Neither calculated nor measured, every value below is a machine-learned model's estimate of what the named method would find. Some random noise has been added.

System: Bi on the Si sublattice and one Se atom in place of a host Ge atom on neighbouring sites in SiGe, ordered as zinc blende (the real alloy is random); functional: ML-predicted HSE06; pair dissociation energy (energy needed to split the neutral pair into isolated neutral defects): 1.0 eV.
In this work, the relaxed film-substrate work of separation for Re(0001)/rock salt-type TiC(110) with 0.60 ML of Al between film and substrate (remark: this method has passed no lab check, and failed one on pairs that react) at the ML-predicted r2SCAN+rVV10 level is 3.51 J/m2.
ML-predicted HSE06 pair stabilization energy (energy saved by combining two neutral defects into a neutral complex) for the Ca-on-Zr substitution immediately neighbouring substitutional Cr on the Zr site in ZrO2: 1.3 eV.
For Fe at an interstitial site and the Ni-on-Ga substitution on neighbouring sites in zinc-blende GaAs (remark: all defects neutral), we find the ML-predicted HSE06 defect-defect binding energy to be about 1.56 eV.
